At the ML-r2SCAN+rVV10 level, amorphous aluminum titanium oxide (Ti/(Al+Ti) = 0.03) (remark: a learned potential made the glass) shows a formation energy of -3.22 eV atom⁻¹.
According to ML-DFT (r2SCAN), ZrLa4N5 (I4, #79) has a formation energy from the elements of -1.60 eV atom⁻¹.